Calculated results with some random noise added

1. bixbyite Sc2O3, La diffusing interstitially, q=+3: approximate r²SCAN Em (3D) 3.01 eV
2. ordered zinc-blende InGaAs2, C diffusing interstitially, q=+2: approximate r²SCAN barrier to migration along the (0 0 1) plane 1.1 eV
3. rhombohedral YOF, B diffusing interstitially, q=-1: approximate r²SCAN (remark: At the lowest form the closed shell isn't the lowest electronic state) barrier to migration along the (0 0 1) plane 0.85 eV
4. wurtzite AlN, diffusion of N-site O via N vacancies, q=+2: approximate r²SCAN (remark: The guest and the vacancy have formal charges of one sign, so they may repel, and be kept together only by the definition) barrier to migration along the (0 0 1) plane 4.18 eV
5. ordered zinc-blende SiGe, In diffusing interstitially, q=+1: approximate HSE06 (remark: In r2SCAN the search met a form with two or more host atoms on other elements' sites, 1.3 eV under the path's top) Em (3D) 1.45 eV
6. rutile GeO2, diffusion of O-site Cl via O vacancies, q=+1: approximate HSE06 Em (3D) 4.79 eV
7. TiO2 in I41/amd, Al migration by the vacancy mechanism, anatase, on Ti's site, paired with a vacancy of Ti, charge -5: approximate r²SCAN (remark: The guest and the vacancy have formal charges of one sign, so they may repel, and be kept together only by the definition) barrier to migration along the (1 0 -1) plane 3.01 eV
8. diamond-cubic Si, F diffusing interstitially, q=+1: approximate r²SCAN (remark: At the lowest form or the saddle a carrier is only weakly bound, and spreads over much of the supercell) Em (3D) 1.72 eV
9. monoclinic ZrO2, diffusion of Zr-site La via Zr vacancies, q=-5: approximate r²SCAN migration barrier height along [0 0 1] 2.72 eV
10. zinc-blende ZnTe, N diffusing interstitially, q=-1: approximate r²SCAN (remark: The final single points moved r2SCAN's barrier by +0.13 eV, so it depends on the k-points, or on which electronic state a run finds) Em (3D) 1.03 eV
11. SiC in P63mc, Fe migration by the interstitial mechanism, 4H, charge +2: approximate r²SCAN (remark: At the highest saddle the closed shell isn't the lowest electronic state; If the spin changes on the way, to 4 unpaired electrons, the barrier in r2SCAN could be as low as 2.48 eV; If the spin changes on the way, to 4 unpaired electrons, the barrier in HSE06 could be as low as 2.27 eV; If the spin changes on the way, to 2 unpaired electrons, the barrier in r2SCAN in the smaller cell could be as low as 2.63 eV) barrier to migration along the (0 0 1) plane 2.84 eV
12. fcc Rh, diffusion of Rh-site Ga via Rh vacancies: approximate r²SCAN Em (3D) 1.22 eV